Values estimated by a neural network for known or invented materials:

interface between PtSn4 and diamond(001) by ML-r²SCAN with HSE06 band edges (remark: this method failed a lab check) => n-type barrier height 4.59 eV
TaC(100) (Fm-3m) on Ta2O5(100) (C2/c) by ML-r²SCAN+rVV10 with HSE06 band edges (remark: this method failed a lab check) => n-type barrier height 0.44 eV
SrTa2O11P2 (space group R-3m, no. 166), (11-20) facet, from the bulk band edges by ML-HSE => ionization energy 8.79 eV
intermetallic LiHgPb2 (space group R-3m, no. 166) by ML-r²SCAN => elastic shear modulus 8.4 GPa
O3-potassium chromium disulfide by ML-r²SCAN => electronic contribution to the dielectric constant from r2SCAN 6.21
C14H12N2Se4 (space group P21/c) by ML-r²SCAN+rVV10 => mh* 4.5 mₑ
Cu3Nb2O8 (space group P-1), (100) surface by ML-r²SCAN => ionization energy 6.66 eV
Ca3InAs3 (space group Pnma) by ML-r²SCAN+rVV10 => bulk elastic modulus 49.2 GPa
FeCo10B3 (iron cobalt boride) (space group Cmc2_1, no. 36), (1 1 1) facet by ML-GGA-PBEsol => workfunction 4.72 eV
intermetallic Li2Tm2TaIn2 (space group P3m1, no. 156) by ML-PBEsol with spin–orbit coupling => electrical resistivity at 300 K 62 micro-ohm cm
Y2PO5 (space group C2/c, no. 15) by ML-r²SCAN+U and HSE06 => static k value 11.3
intermetallic Co12Re5NiMo3 (space group R-3, no. 148) by ML-r²SCAN => formation enthalpy 0.07 eV/atom
SnAuGeTe3 (space group P2_1/m, no. 11) by ML-r²SCAN+rVV10 => plasma frequency 3.01 eV
crystalline Pd3Hf–a-HfO2 interface, interfacial oxygen 2 nm⁻² by ML-r²SCAN (remark: a learned potential made the glass) => unrelaxed W_sep 3.59 J/m^2
Cs2Fr4Fe2O5 (space group C2/m), (11-1) surface, from the bulk band edges by ML-r²SCAN+U => ionization energy 1.94 eV
Dy2MgIn2S7 (dysprosium magnesium indium sulfide) (space group Cc, no. 9) by ML-r²SCAN+rVV10 => elastic shear modulus 29.2 GPa